Estimated by a model fitted to DFT

At the ML-predicted r2SCAN+rVV10 level, SrTe(100)/CuAlSe2(110) shows an interfacial work of separation of 0.39 J m-2. According to ML-predicted r2SCAN+rVV10, K(110)/SrRuO3(010) has an interfacial work of separation of 2.04 J m-2. According to ML-predicted r2SCAN+rVV10, V2GaC(0001)/Ti2N(110) has an interfacial work of separation of 3.88 J m-2. According to ML-predicted r2SCAN+rVV10, TmTl(111)/Si(100) (remark: this method failed a lab check: work of separation) has an interfacial work of separation of 2.55 J m-2. At the ML-predicted r2SCAN+rVV10 level, ZrRu(111)/BaCu2S2(001) (remark: this method failed a lab check: work of separation) shows an interfacial work of separation of 3.46 J m-2. According to ML-predicted r2SCAN+rVV10, Pb(001) on Mo2N(100) (anti-anatase structure) (remark: this method has passed no lab check, and failed one on pairs that react) has an interfacial work of separation of 1.65 J m-2. According to ML-predicted r2SCAN+rVV10, Th(100)/SrRuO3(010) has an interfacial work of separation of 5.58 J m-2. According to ML-predicted r2SCAN+rVV10, Cu2ZnGeTe4(001)/PtGeSe(010) has an interfacial work of separation of 0.8 J m-2. According to ML-predicted r2SCAN+rVV10, Ir3Si(101)/SrMg2As2(10-11) (remark: this method failed a lab check: work of separation) has an interfacial work of separation of 1.66 J m-2. According to ML-predicted r2SCAN+rVV10, YSF(0001)/GaAs(111)B has an interfacial work of separation of 0.66 J m-2. According to ML-predicted r2SCAN+rVV10, P-3m1 SiTe2(0001) on P63/mmc Cr2AlC(0001) has an interfacial work of separation of 2.99 J m-2. At the ML-predicted r2SCAN+rVV10 level, CaMg2Sb2(0001)/LaOF(100) shows an interfacial work of separation of 1.21 J m-2. At the ML-predicted r2SCAN+rVV10 level, Sc5Si3(10-10)/Pd(100) shows an interfacial work of separation of 4.66 J m-2. According to ML-predicted r2SCAN+rVV10, RuO2(100)/V(100) has an interfacial work of separation of 6.08 J m-2. According to ML-predicted r2SCAN+rVV10, Mo2B(101)/MoB(001) has an interfacial work of separation of 4.97 J m-2. At the ML-predicted r2SCAN+rVV10 level, Cr5B3(101)/CsPbCl3(100) (remark: this method failed a lab check: work of separation) shows an interfacial work of separation of 1.47 J m-2. At the ML-predicted r2SCAN+rVV10 level, Ti(0001) on Zr-ended Zr2SnC(0001) (211 MAX structure) (remark: this method has passed no lab check, and failed one on pairs that react) shows an interfacial work of separation of 3.91 J m-2. According to ML-predicted r2SCAN+rVV10, Nb3B2(100)/Si(110) (remark: this method failed a lab check: work of separation) has an interfacial work of separation of 3.87 J m-2. According to ML-predicted r2SCAN+rVV10, ZrSi2(001)/In(110) has an interfacial work of separation of 1.46 J m-2. At the ML-predicted r2SCAN+rVV10 level, I4/mmm NbPd3(101) on P4/mmm FePt(001) shows an interfacial work of separation of 5.11 J m-2. At the ML-predicted r2SCAN+rVV10 level, LaS(100)/Ti5Si4(001) shows an interfacial work of separation of 1.7 J m-2. At the ML-predicted r2SCAN+rVV10 level, Zr(0001)/VH2(111) shows an interfacial work of separation of 3.21 J m-2. At the ML-predicted r2SCAN+rVV10 level, Cu3VSe4(110)/YScO3(100) shows an interfacial work of separation of 1.07 J m-2. According to ML-predicted r2SCAN+rVV10, Pt2Si(112)/Yb(111) has an interfacial work of separation of 3.65 J m-2. According to ML-predicted r2SCAN+rVV10, trigonal Si3N4(10-10)/YScO3(001) has an interfacial work of separation of 3.52 J m-2. According to ML-predicted r2SCAN+rVV10, Bi12GeO20(100)/BaHBr(001) has an interfacial work of separation of 0.39 J m-2. At the ML-predicted r2SCAN+rVV10 level, TaP(001)/MgCu2(100) shows an interfacial work of separation of 3.67 J m-2. At the ML-predicted r2SCAN+rVV10 level, LaRh(010)/NbC(100) shows an interfacial work of separation of 1.67 J m-2. At the ML-predicted r2SCAN+rVV10 level, ScPt(110)/BeO(11-20) (remark: this method failed a lab check: work of separation) shows an interfacial work of separation of 0.78 J m-2. At the ML-predicted r2SCAN+rVV10 level, DyH2(111)/Ta2GaC(0001) shows an interfacial work of separation of 2.7 J m-2. According to ML-predicted r2SCAN+rVV10, Co2FeSi(111)/K2PtCl6(111) (remark: this method failed a lab check: work of separation) has an interfacial work of separation of 1.13 J m-2. At the ML-predicted r2SCAN+rVV10 level, Fe(100)/CuBr(100) (remark: this method failed a lab check: work of separation) shows an interfacial work of separation of 1.37 J m-2.